Machine-learning estimates, not calculations

Calculations on the Al_Zn–Na_i center in ZnO (zinc oxide) with ML-predicted HSE06 yield a binding energy (positive if they attract) (Fermi level at the conduction band's bottom) of -0.55 eV.

Calculations on the B_C–Li_i center in C (carbon) in Fd-3m, No. 227 with surrogate HSE06 yield a binding energy (positive if they attract) (Fermi level at the valence band's top) of 1.53 eV.

Calculations on the Zn_In–Ni_i center in bixbyite indium oxide with surrogate HSE06 yield a binding energy (positive if they attract) (Zn_In(-1) + Ni_i(+1) → Zn_In–Ni_i(0)) of 1.01 eV.

With surrogate HSE06, we obtain for S on O's site next to Y on Zr's site in HfZrO4 in Pc (an ordered alloy) a binding energy (positive if they attract) (between neutral defects) of 1.28 eV.